Ti₅Sn₂C₃ (R3̄m, no. 166) by ML-r²SCAN -> absorption cross section per unit volume of a small sphere in water from 700 to 1350 nm 5.76 μm²/μm³
MgCoGe4 (R-3m) by ML-r²SCAN -> absorption cross section per unit volume of a small sphere in water from 700 to 1350 nm 4.18 μm²/μm³
Ca₂PtZn₃ (P6₃/mmc, no. 194) by ML-r²SCAN -> absorption cross section per unit volume of a small sphere in water from 700 to 1350 nm 5.01 μm²/μm³
dicalcium plumbide (Pnma, no. 62) by ML-r²SCAN -> absorption cross section per unit volume of a small sphere in water from 700 to 1350 nm 1.89 μm²/μm³
Hf4Si3TeIrS2 (R3m) by ML-r²SCAN -> absorption cross section per unit volume of a small sphere in water from 700 to 1350 nm 5.90 μm²/μm³
MgPt₁₅Bi₄ (P4/mmm, no. 123) by ML-r²SCAN -> absorption cross section per unit volume of a small sphere in water from 700 to 1350 nm 2.96 μm²/μm³
Zr2AlSi (P21/m) by ML-r²SCAN -> absorption cross section per unit volume of a small sphere in water from 700 to 1350 nm 5.76 μm²/μm³
CaDyCoIn (P4mm, no. 99) by ML-r²SCAN -> absorption cross section per unit volume of a small sphere in water from 700 to 1350 nm 7.18 μm²/μm³
Mg₆Ir₂Sc (P3̄m1, no. 164) by ML-r²SCAN -> absorption cross section per unit volume of a small sphere in water from 700 to 1350 nm 5.61 μm²/μm³
Au2Zn2N (Pmmn) by ML-r²SCAN -> absorption cross section per unit volume of a small sphere in water from 700 to 1350 nm 6.74 μm²/μm³
chromium tetraboride (Pnnm, no. 58) by ML-r²SCAN -> absorption cross section per unit volume of a small sphere in water from 700 to 1350 nm 3.93 μm²/μm³
AlCu₄SnAs₂P (C222, no. 21) by ML-r2SCAN+rVV10 -> absorption cross section per unit volume of a small sphere in water from 700 to 1350 nm 5.46 μm²/μm³
Y₂WCu₃P₄ (P4̄m2, no. 115) by ML-r²SCAN -> absorption cross section per unit volume of a small sphere in water from 700 to 1350 nm 5.32 μm²/μm³
SrAu₂AlGe (I4̄m2, no. 119) by ML-r²SCAN -> absorption cross section per unit volume of a small sphere in water from 700 to 1350 nm 4.87 μm²/μm³
TiMn₂Rh (P4mm, no. 99) by ML-r²SCAN -> absorption cross section per unit volume of a small sphere in water from 700 to 1350 nm 4.08 μm²/μm³
Sr₈ScCu₁₁Bi₁₈ (P4mm, no. 99) by ML-r²SCAN -> absorption cross section per unit volume of a small sphere in water from 700 to 1350 nm 6.92 μm²/μm³